Machine-learning estimates, not calculations

1. Sr2Ru3O10(100) deposited on Sn(110): ML-predicted r2SCAN+rVV10 work of separation 1.48 J/m2
2. HfMo2(100) deposited on TmIn3(100): ML-predicted r2SCAN+rVV10 work of separation 3.24 J/m2
3. Pnma SnSe(100) on P-3m1 La2O2Se(01-11): ML-predicted r2SCAN+rVV10 work of separation 0.49 J/m2
4. interface between Sc(0001) and LaScO3(001): ML-predicted r2SCAN+rVV10 (remark: this method failed a lab check: a work of adhesion's change between two substrates) work of separation 2.15 J/m2
5. CuBr(110) deposited on LiC(101): ML-predicted r2SCAN+rVV10 work of separation 0.29 J/m2
6. Pm-3m ZrRh3(110) on Pnma PtSi(100): ML-predicted r2SCAN+rVV10 work of separation 4.55 J/m2
7. Nb5N6(10-12) deposited on NiGe(001): ML-predicted r2SCAN+rVV10 work of separation 2 J/m2
8. Ni3Sn4(001) deposited on CuCl(110): ML-predicted r2SCAN+rVV10 (remark: this method failed a lab check: work of separation) work of separation 0.97 J/m2
9. rhombohedral CuAlO2(01-12) deposited on BaZnOS(010): ML-predicted r2SCAN+rVV10 work of separation 0.93 J/m2
10. ZrW2(100) deposited on Ir3Ge7(100): ML-predicted r2SCAN+rVV10 work of separation 4.22 J/m2
11. Fd-3m YPt2(100) on Pnma Ru2Si(100): ML-predicted r2SCAN+rVV10 work of separation 4.05 J/m2
12. ZnAs(010) deposited on NaI(110): ML-predicted r2SCAN+rVV10 work of separation 0.36 J/m2